Predictions of a model fitted to DFT (not simulated directly):

Compound & Space group & System & Method & Result \\
\hline
In4Fr2O7 & P-31m & (0001) facet & ML-r²SCAN+rVV10 & VBM depth below vacuum 3.01 eV \\
Mg4SiAg4Sb3Au2 & Cmm2 & - & ML-r2SCAN & modulus of rigidity 26.9 GPa \\